ML estimates for real and hypothetical materials:

With ML-HSE06, we obtain for triclinic MnCa₂O₄(AsO₄) (space group P1) a FM stabilisation energy against the most favourable competing order of -1 meV per magnetic atom.